Estimated by a model fitted to DFT

| compound | theory | remark | ideal work of separation [J/m2] |
|---|---|---|---|
| Cu<sub>3</sub>Al(001) (Pmmn)/Y<sub>4</sub>C<sub>5</sub>(110) (Pbam) interface | ML-predicted r2SCAN+rVV10 | - | 2.08 |
| Cu(111) on BaO(110) (rock salt structure) | ML-predicted r2SCAN+rVV10 | this method failed a lab check: a work of adhesion's change between two substrates | 1.07 |